Machine-learning estimates, not calculations

Nb$_2$AlC(0001) [P6$_3$/mmc]/LaAlO$_3$(01$\bar{1}$2) [R$\bar{3}$c] interface; estimated r2SCAN+rVV10 (remark: this method failed a lab check: work of separation); interface separation energy 1.73 J/m²
Fm-3m LaS(100) on P3121 BaZnO2(01-12); estimated r2SCAN+rVV10 (remark: this method failed a lab check: work of separation); interface separation energy 1.45 J/m²
R-3m PtCoO2(01-12) on C2 Ni5Ge3(100); estimated r2SCAN+rVV10; interface separation energy 2.41 J/m²
ZrGe(110) [Pnma]/B(11$\bar{2}$0) [R$\bar{3}$m] interface; estimated r2SCAN+rVV10 (remark: this method failed a lab check: work of separation); interface separation energy 2.59 J/m²